Properties predicted by machine learning for possibly hypothetical materials (not calculations):

Formula; Space group; Method; Result
K₂V₄O₁₁; R3̄c, #167; ML-HSE06 hybrid DFT; optical dielectric constant 4.08
BaMg2In2N4; Cm; ML-r2SCAN meta-GGA; optical dielectric constant calculated with r2SCAN 6.49
Mg3CdTe4; P-43m; ML-HSE06 hybrid DFT; optical dielectric constant 5.45
Zr₂NiPdSn₂; Pm, #6; ML-r2SCAN meta-GGA; optical dielectric constant 20.3
NaSrLaAl₄N₆; P4/mmm, #123; ML-r2SCAN meta-GGA; optical dielectric constant calculated with r2SCAN 5.17
Mg₂(PO₄)Br; P2₁/c, #14; ML-HSE06 hybrid DFT; optical dielectric constant 2.68
CuReO4; Pm-3m; ML-HSE06, on the structure from r²SCAN+U; optical dielectric constant 3.81
GaHgF3; Cmc21; ML-r2SCAN meta-GGA; optical dielectric constant 3.79
BaMg₃O₄; P1, #1; ML-r2SCAN meta-GGA; optical dielectric constant 3.20
Cs₄Mg₄TcBr₆Cl₁₀; P4̄m2, #115; ML-HSE06 hybrid DFT; optical dielectric constant 3.06
LiVO(PO₄); P2₁2₁2₁, #19; ML-r²SCAN+U and HSE06; optical dielectric constant 3.08
Li2Mo2O7; C2/m; ML-HSE06 hybrid DFT; optical dielectric constant 3.31